These calculated values have been blurred a little, so none is exact

[approximate HSE06] α-beryllium oxide, nearest-neighbor B_{Be}–Vac_{Be} pair (remark: some electrons of B_Be–v_Be(-5) may be the host's own; B_Be–v_Be(-5) may not be converged): (3-/5-) transition level below the conduction band = 0.03 eV